PdCu6In (space group P-6m2) was studied in ML-r²SCAN, where its imaginary dielectric function ε2 (interband only) at 3 eV equals 7.8.